Machine-learning estimates, not calculations

In2O3 (Ia-3), Mo_In bound to a nearest-neighbour In vacancy in charge state -2, bixbyite
functional: ML-predicted r2SCAN
migration barrier: 2.97 eV

TiO2, Co interstitial [+1], rutile
functional: ML-r2SCAN
diffusion barrier: 0.84 eV

Ga2O3 (C2/m), vacancy-mediated Ta_Ga (V_Ga partner) in the -1 charge state, β-phase
functional: ML-predicted r2SCAN
migration barrier: 2.7 eV

ZrSiO4 (I41/amd), Se(i)(0), zircon-type
functional: estimated r2SCAN
rate-limiting migration barrier: 0.28 eV